{"formula": "Al2O3-CaO-SiO2 glass (42.6 mol% CaO and 10.3 mol% SiO2, balance Al2O3)", "xc": "ML-DFT-r2SCAN", "remark": "a learned potential made the glass", "zero-frequency dielectric constant": 9.2}